Neural-network predictions for known or invented materials (not first-principles results):

Sc4CdTe3MoRh (space group P4/mmm, No. 123) by ML-r2SCAN+rVV10 -> heat of formation -0.9 eV per atom
CeRh2Sn3 (space group Pbcm), (201) surface by ML-DFT-r2SCAN -> work function 4.0 eV
CdV2O6 (space group Pbcn), (011) surface, from the bulk band edges by ML-DFT-r2SCAN -> ionization potential (IP) 8.1 eV
a-Si0.39Al0.35Sr0.26O1.43N0.09 by an ML model of a learned potential -> density (d) 3.1 g/cm³
BaZrN2 (space group P4/nmm, No. 129), neutral N vacancy, N-rich by ML-DFT-r2SCAN -> ΔEf 3.3 eV
Y3Tl (space group Pm-3m, No. 221) by ML-r2SCAN+rVV10 -> shear modulus G 34 GPa
Zr2MnGa (space group P4/mmm, No. 123) by ML-DFT-r2SCAN -> unscreened plasma frequency 3.1 eV
Ir2O3F (space group P2/m, No. 10) by ML-DFT-r2SCAN -> unscreened plasma frequency 2.9 eV
PbTa gate on a-Al2O3 by ML-DFT-r2SCAN (remark: a learned potential made the glass; this method failed a lab check) -> effective work function of the metal on the dielectric 4.3 eV
bilayer of Mn3Te4 by ML-r2SCAN+rVV10 (remark: this method failed a lab check) -> work of separation W_sep 0.51 J m⁻²
GaAu6Ge (space group P4212, No. 90) by ML-DFT-r2SCAN -> heat of formation 0.0 eV per atom
CaIr2As2 (space group P3221) by ML-DFT-r2SCAN -> heat of formation -0.7 eV per atom